Estimates, from a fitted model

Columns: ML-estimated compression modulus [GPa]; ML-estimated Debye temperature [kelvin]
Ca1.01Sn1.01Fe0.01Si0.98Se4.5S0.5 is 34.3 200
K₃NaCu₃F₁₀ is 52 370
F₂ is 4.01 160
MgTiMnNb is 111 350
Ce₆P₂₃ is 65 340
BCa₂O₆Re is 133 480
Ca₃Te₄Ge₄ is 40.0 220
CsLaI₄ is 11.3 100
Ga2HgO4 is 160 330
Ti₂SiC MAX phase is 178 720